crystal & symmetry & case & functional & remark & result \\
\hline
Pb$_{5}$Se$_{6}$Sr & No. 7 & - & ML-r2SCAN+rVV10 & - & mean electron effective mass 0.240 electron masses \\
amorphous Sb83Ga17 oxide & - & - & ML-r2SCAN+rVV10 & a learned potential made the glass & density 5.69 g/cm³ \\
LiInSiSe4 & Pnma & (121) surface & ML-r²SCAN & - & surface energy 0.34 J/m² \\
CaFeSi(0001) & No. 187 & - & ML-r²SCAN & - & work function 2.07 eV \\
AsGa$_{5}$Ge$_{5}$P$_{4}$Si$_{5}$ & No. 31 & - & ML-r2SCAN+rVV10 & without LO-TO splitting & highest zone-center phonon frequency 461 cm⁻¹ \\
glassy Sn-Zr-Hf-In-O (cation ratio Sn:Zr:Hf:In = 54:24:19:3) & - & - & ML-r²SCAN & a learned potential made the glass & static dielectric constant 17.0 \\
Ca3(BO3)P & P63/mmc & (10-11) surface, from the bulk band edges & ML-HSE06 & - & ionization potential 3.55 eV \\
NbO$_{6}$RbTe & No. 91 & - & ML-r²SCAN & - & bulk modulus 123 GPa \\
Ga$_{3}$Ge$_{5}$H$_{5}$Sr$_{3}$ & No. 57 & temperature: 300 & ML-r²SCAN & - & mean lattice thermal conductivity with one isotope of each element at 300 K by the Boltzmann equation in r2SCAN 2.10 W/(m K) \\
PdPb$_{2}$ on top of diamond(111) & - & - & ML-r²SCAN & - & interface energy 4.02 J/m² \\
orthorhombic GdAlO$_{3}$(110) covered by cubic Cu(110) & - & - & ML-r2SCAN+rVV10 & this method failed a lab check & work of separation 1.39 J/m² \\
interface between Sb$_{3}$Al and amorphous SiO$_{2}$ & - & - & ML-r²SCAN & a learned potential made the glass & unrelaxed work of separation 0.28 J/m² \\
P-3m1 La2O3(0001) on I-42d CuGaS2(103) & - & - & ML-r2SCAN+rVV10 & this method failed a lab check & work of separation 1.03 J/m² \\
CaMgO$_{6}$Te$_{2}$ & No. 62 & - & ML-r²SCAN & - & electronic permittivity by r2SCAN 3.57 \\
RuZn9Sb2 & P4/mmm & - & ML-HSE06 & - & predicted band gap 0.00 eV \\
glassy Sn-Zn-Al-O (cation ratio Sn:Zn:Al = 51:41:8) & - & - & ML-r²SCAN & a learned potential made the glass & static dielectric constant 14.1 \\